SrMg2S3 in Cc, at 300 K by ML-r²SCAN -> monoisotopic lattice thermal conductivity 2.00 W m⁻¹ K⁻¹